Learned estimates of DFT results for materials that may not exist (not calculations)

| Formula | System | Functional | Remark | Result |
|---|---|---|---|---|
| C-type Lu2O3 | Mg-for-Lu substitution (MgLu) | ML-r2SCAN with HSE06 band edges | further charges may be stable | transition level ε(0/-) measured from the VBM 1.05 eV |
| Pnma Ca2Si(001) on Fddd Sc2Se3(001) | - | ML-r2SCAN+rVV10 with HSE06 band edges | - | VBM of Ca2Si relative to Sc2Se3 1.12 eV |